Output of a DFT surrogate for known or invented materials (not calculations)

| Compound | Symmetry | Case | Functional | Remark | Result |
|---|---|---|---|---|---|
| MgAlSbTe(31-1) surface | P1, triclinic | - | ML-r2SCAN meta-GGA | - | IP 5.37 eV |
| BaScZnGaO5 | Pmm2, orthorhombic | - | ML-r2SCAN meta-GGA | - | enthalpy of formation -2.70 eV per atom |
| PdSeS | P212121, orthorhombic | temperature: 300 | ML-r²SCAN+rVV10 | - | average LTC at 300 K excluding isotope scattering, from r2SCAN Boltzmann transport calculations 13.9 W/(m K) |
| VFe5Rh6 | P2/m | (001) surface | ML-r2SCAN meta-GGA | - | surface energy σ 2.31 J m-2 |
| BaCa5V2O8(AsO4)2 | P-1 | - | ML-r2SCAN meta-GGA | - | predicted energy band gap 4.05 eV |
| a-Sr17.1Si14.8Ta6.1O62 | - | - | ML-r2SCAN meta-GGA | a learned potential made the glass | energy of formation per atom -3.15 eV per atom |
| Ac4O2S3F2 | P-3m1, trigonal | - | ML-r2SCAN meta-GGA | - | effective mass of electrons 0.76 m₀ |
| Gd3LuCu4O9 | C2, monoclinic | - | ML-r²SCAN+U | without LO-TO splitting | highest-frequency Γ mode without LO–TO splitting 654 1/cm |
| Ag3NbSe4 | I-42m, tetragonal | - | ML-r2SCAN meta-GGA | - | bulk modulus B 45.9 GPa |
| Pm-3m TiIr3(110) on C2/c LaNbO4(010) | - | - | ML-r²SCAN+rVV10 with HSE06 band edges | this method failed a lab check | electron Schottky barrier 1.09 eV |
| Cr3NBa4 | Pmmm, orthorhombic | - | ML-r2SCAN meta-GGA | - | orientation-averaged linear expansion coefficient α(300 K) 16.0 ppm/°C |
| Mg3CdGa8O16(112) surface | P2, monoclinic | - | ML-r2SCAN meta-GGA | - | surface energy σ 1.50 J m-2 |
| PdCoO2 on top of ZnO(0001) | - | - | ML-r²SCAN with HSE06 band edges | this method failed a lab check | electron Schottky barrier 1.35 eV |
| ordered Sn0.25Ge0.25Si0.5(001) surface | P2/m, monoclinic | - | ML-r2SCAN meta-GGA | - | workfunction 4.56 eV |
| a-Ta20.9Zn13.4O65.7 | - | - | ML-r²SCAN+rVV10 | a learned potential made the glass | modulus of elasticity in tension 93 GPa |
| Bi | R-3m, rhombohedral | dilute-limit Al incorporation | ML-r²SCAN+rVV10 | - | solution energy relative to the elemental solute 0.83 eV |
| Ca2Zr7O16 | R-3, rhombohedral | paired Ca-on-Zr and Zr-on-Ca antisites, charge: 0 | ML-r2SCAN meta-GGA | - | energy cost of swapping two nearby atoms 1.46 eV |
| BaCrSn2F8 | P-1 | (100) surface, from the bulk band edges | ML-r²SCAN+U | - | IP 4.83 eV |
| KGe3P3 | F-43m, cubic | - | ML-r²SCAN+rVV10 | - | modulus of elasticity in shear 23.0 GPa |
| K3SbTe4 | I-43m, cubic | - | ML-r²SCAN+rVV10 | - | enthalpy of formation -0.81 eV per atom |
| CuAu(101) on BaF2(110) (fluorite structure) | - | - | ML-r²SCAN+rVV10 with HSE06 band edges | - | electron Schottky barrier 4.20 eV |
| ScTi5N4 | Fddd | (012) surface | ML-r2SCAN meta-GGA | - | surface energy σ 1.97 J m-2 |
| TiGa3(112) (I4/mmm) on ZrMo2O8(001) (C2/c) | - | - | ML-r²SCAN+rVV10 with HSE06 band edges | this method failed a lab check | electron Schottky barrier 0.44 eV |
| HfSi on amorphous SiO2 | - | - | ML-r2SCAN meta-GGA | a learned potential made the glass; this method failed a lab check | EWF 3.87 eV |